NbAg3Te4 -> ML-estimated bulk modulus: 20.5 GPa
ZnS0.59Te0.41 -> ML-estimated band gap: 1.5 eV
Bi3YCCl3 (space group P21/m, No. 11) -> ML-estimated band gap: 1.4 eV
Al0.93Mn0.07N -> ML-estimated band gap: 5.5 eV
Ca6SnS8 -> ML-estimated enthalpy of formation ΔH_f: -2.07 eV/atom
tribarium diantimonide (Ba3Sb2) -> ML-estimated enthalpy of formation ΔH_f: -1.17 eV/atom
PdC -> ML-estimated work function: 4.90 eV
GaSe0.5Te0.5 -> ML-estimated band gap: 2.4 eV
K3ScFe2O6 -> ML-estimated refractive index: 1.95
ZrNdSe3 -> ML-estimated thermal conductivity k: 2.2 W/(m K)
AlSb2Te2BrF4 -> ML-estimated band gap: 1.9 eV
BaNaH3 -> ML-estimated band gap: 3.5 eV